I-4 Ni₃P(110)/Pnma Ca₃SiO(100) interface by ML-r2SCAN+rVV10 (remark: this method failed a lab check) => work of separation 1.63 J/m2
TiVO4(OH) [Cc], (001) surface by ML-r2SCAN+U => ionization potential (IP) 7.75 eV
ZnS₀.₀₆₂₅Se₀.₉₃₇₅/GaAs₀.₃₇₅P₀.₆₂₅ heterojunction grown on Ge(110) by ML-HSE06 + spin-orbit coupling (remark: this method failed a lab check) => CBO (second layer − the first layer) 0.13 eV
K2Ca2US6 [Pmc21] by ML-r2SCAN+rVV10 => hole eff. mass 2.55 m_e